Machine-learning estimates, not calculations

Q: What does surrogate r2SCAN+rVV10 give for Pm-3m TaIr3(111) on P-3m1 PtSe2(0001)?
A: The W_sep is 1.91 J/m^2.

Q: What does surrogate r2SCAN+rVV10 give for hexagonal Re(0001) grown on hexagonal NdGa₂(0001)?
A: The W_sep is 3.62 J/m^2.

Task: estimate the surrogate r2SCAN+rVV10 result for marcasite-type CuSe₂(001) grown on tetragonal ZrO₂(101) (remark: this method failed a lab check: work of separation).
Answer: W_sep 0.67 J/m^2

Q: What does surrogate r2SCAN+rVV10 give for R-3m AgScO2(0001) on Cmc21 Mg2PN3(100)?
A: The W_sep is 1.74 J/m^2.

Task: estimate the surrogate r2SCAN+rVV10 result for cubic Fe(110) grown on ε-GaSe(0001) (remark: this method failed a lab check: work of separation).
Answer: W_sep 0.82 J/m^2

Q: What does surrogate r2SCAN+rVV10 give for P63/mmc Dy(10-10) on Fm-3m ErAs(100)?
A: The W_sep is 1.77 J/m^2.

Task: estimate the surrogate r2SCAN+rVV10 result for B2 TiRe(110) grown on hexagonal Ti(10-11).
Answer: W_sep 4.94 J/m^2

Q: What does surrogate r2SCAN+rVV10 give for trigonal TiS₂(0001) grown on tetragonal Th₂N₂Te(101)?
A: The W_sep is 0.91 J/m^2.

Task: estimate the surrogate r2SCAN+rVV10 result for hexagonal Be(0001) grown on orthorhombic CsS(010) (remark: this method failed a lab check: work of separation).
Answer: W_sep 0.81 J/m^2

Task: estimate the surrogate r2SCAN+rVV10 result for hexagonal NiAs(10-10) grown on monoclinic TaSb₂(001).
Answer: W_sep 2.5 J/m^2

Q: What does surrogate r2SCAN+rVV10 give for cubic HfRu(110) grown on hexagonal Mo₂GaC(10-10)?
A: The W_sep is 2.75 J/m^2.

Task: estimate the surrogate r2SCAN+rVV10 result for hexagonal LaZn₅(10-10) grown on cubic LiBr(100) (remark: this method failed a lab check: work of separation).
Answer: W_sep 0.52 J/m^2

Q: What does surrogate r2SCAN+rVV10 give for orthorhombic Pd₃Te₂(010) grown on tetragonal LaCuOS(001) (remark: this method failed a lab check: work of separation)?
A: The W_sep is 1.45 J/m^2.

Q: What does surrogate r2SCAN+rVV10 give for monoclinic CaGa₄O₇(100) grown on trigonal SrSb₂O₆(11-20)?
A: The W_sep is 1.79 J/m^2.

Q: What does surrogate r2SCAN+rVV10 give for MAX-phase Ti₂AlN(10-10) grown on orthorhombic Co₂Si(101)?
A: The W_sep is 2.73 J/m^2.

Q: What does surrogate r2SCAN+rVV10 give for cubic La(111) grown on tetragonal RbN₃(100) (remark: this method failed a lab check: work of separation)?
A: The W_sep is 0.81 J/m^2.